Surrogate-model predictions for known or invented materials (not first-principles results):

When silicon lanthanum oxynitride glass (La/(Si+La) = 0.24, N/(N+O) = 0.56) is calculated with ML-r2SCAN meta-GGA (remark: a learned potential made the glass), the static dielectric constant is 12.1.
We ran ML-r2SCAN meta-GGA on Cr0.09B0.91 glass (2.577 g/cm3) (remark: a learned potential made the glass) and found that its static dielectric constant is 18.7.